Predictions of a model fitted to DFT for materials that may not exist (not calculations)

Q: What does ML-r²SCAN+U give for monoclinic W3Be2O8 (No. 8)?
A: The ∂E_g/∂p is -1 meV/GPa.

Task: estimate the ML-r²SCAN+U result for triclinic CrSb4O12 (No. 1).
Answer: ∂E_g/∂p 15 meV/GPa

Task: estimate the ML-r²SCAN+U result for orthorhombic YGaMgO4 (No. 74).
Answer: ∂E_g/∂p 33 meV/GPa

Q: What does ML-r²SCAN give for orthorhombic Zn2BeNa3P3 (No. 63)?
A: The ∂E_g/∂p is -4 meV/GPa.

Task: estimate the ML-r²SCAN result for monoclinic W2SmKO8 (No. 12) (remark: 4f levels left out).
Answer: ∂E_g/∂p 5 meV/GPa

Task: estimate the ML-r²SCAN result for monoclinic NbLi5O5 (No. 15).
Answer: ∂E_g/∂p 9 meV/GPa

Task: estimate the ML-r²SCAN+U result for tetragonal Ga4Mn2MgO10 (No. 128).
Answer: ∂E_g/∂p 4 meV/GPa

Q: What does ML-r²SCAN+U give for monoclinic WMgGdNaO6 (No. 4)?
A: The ∂E_g/∂p is 9 meV/GPa.

Q: What does ML-r²SCAN+rVV10 give for monoclinic ordered PbSe0.2S0.8 (No. 12)?
A: The ∂E_g/∂p is -54 meV/GPa.

Q: What does ML-r²SCAN give for monoclinic C6H4CdNO5P (No. 14)?
A: The ∂E_g/∂p is -39 meV/GPa.

Q: What does ML-r²SCAN give for monoclinic Ga2ThTeS6 (No. 15)?
A: The ∂E_g/∂p is 1 meV/GPa.

Q: What does ML-r²SCAN give for hexagonal MoSnCu6Se8 (No. 186)?
A: The ∂E_g/∂p is 34 meV/GPa.

Task: estimate the ML-r²SCAN+rVV10 result for monoclinic SnPr2Si2Se8 (No. 13) (remark: 4f levels left out).
Answer: ∂E_g/∂p -69 meV/GPa

Q: What does ML-r²SCAN+rVV10 give for hexagonal Cd3Ti2O9H4 (No. 185)?
A: The ∂E_g/∂p is -1 meV/GPa.

Q: What does ML-r²SCAN give for rhombohedral Yb2Ge3N6 (No. 167)?
A: The ∂E_g/∂p is 9 meV/GPa.

Task: estimate the ML-r²SCAN result for rhombohedral CdBeSe2 (No. 160).
Answer: ∂E_g/∂p 44 meV/GPa

Task: estimate the ML-r²SCAN+rVV10 result for orthorhombic In2FeSiSe6 (No. 18).
Answer: ∂E_g/∂p -9 meV/GPa

Q: What does ML-r²SCAN give for monoclinic CaRh2O4 (No. 14)?
A: The ∂E_g/∂p is 9 meV/GPa.

Q: What does ML-r²SCAN+U give for monoclinic SnNi4V4O13 (No. 12)?
A: The ∂E_g/∂p is -6 meV/GPa.

Task: estimate the ML-r²SCAN result for monoclinic Co3Mg4HfF24 (No. 12).
Answer: ∂E_g/∂p -9 meV/GPa

Q: What does ML-r²SCAN give for RaBiO2(NO3) (P21212)?
A: The ∂E_g/∂p is -80 meV/GPa.

Q: What does ML-r²SCAN give for MgCd2Ti2O7 (Imm2)?
A: The ∂E_g/∂p is 7 meV/GPa.

Task: estimate the ML-r²SCAN result for monoclinic CdSbTe (No. 14).
Answer: ∂E_g/∂p 38 meV/GPa

Q: What does ML-r²SCAN give for tetragonal OsMg2CaH8 (No. 131)?
A: The ∂E_g/∂p is 19 meV/GPa.